# Neural-network predictions for known or invented materials (not first-principles results)

Zn8Si (zinc silicide) [I4/mmm, No. 139], (301) facet
functional: ML-r²SCAN+rVV10
work function φ: 4.44 eV

LaRuAg [P-62m]
functional: ML-r²SCAN
electron-phonon resistivity at 300 K: 65 micro-ohm cm